{"formula": "Si/ZnCdSe (Zn fraction 0.8125), (001) orientation, at the in-plane lattice constant of Ge₀.₈₇₅Sn₀.₁₂₅", "xc": "ML-HSE06+SOC", "remark": "this method failed a lab check", "electron barrier from the first layer into the second [eV]": 0.58}
{"formula": "ZnS", "sg": "R3m", "case": "aluminum on the zinc site", "xc": "ML-HSE06", "remark": "further charges may be stable", "transition level above valence band (+1/0) [eV]": 3.45}
{"formula": "GaSi₂Sb", "sg": "P4̄2₁m", "case": "Ga_Si + Si_Ga antisite pair, charge: 0", "xc": "ML-r2SCAN+rVV10", "energy to exchange two nearby atoms [eV]": 0.05}
{"formula": "In0.625Ga0.375As/Al0.3125Ga0.6875Sb on In0.5625Ga0.4375As(001)", "xc": "ML-HSE06+SOC", "remark": "this method failed a lab check", "electron barrier from the first layer into the second [eV]": 1.01}